Crystal  Method  Interface energy [J/m²]
TaB on SiGe(110)  ML-DFT-r2SCAN  1.72
α-FeSi2/Ge (111)  ML-DFT-r2SCAN  1.58
Co/Cd2SeTe (110)  ML-DFT-r2SCAN  1.94
Fe3Si/AlGaN2 (10-10)  ML-DFT-r2SCAN  2.78
WIr3/c-BN (110)  ML-DFT-r2SCAN  4.45
TiCu/AlGaSb2 (001)  ML-DFT-r2SCAN  0.24
Ti2AlN/ZnO (0001)  ML-DFT-r2SCAN  -4.73
Y on InAlAs2(001)  ML-DFT-r2SCAN  -3.10
Lu5Si3/Si (111), with segregated Er  ML-DFT-r2SCAN  0.27
ScGe/Ga2AsSb (001)  ML-DFT-r2SCAN  -0.01
ZrIr3/Si (111)  ML-DFT-r2SCAN  -0.28
ZrIr2/c-BN (110)  ML-DFT-r2SCAN  3.55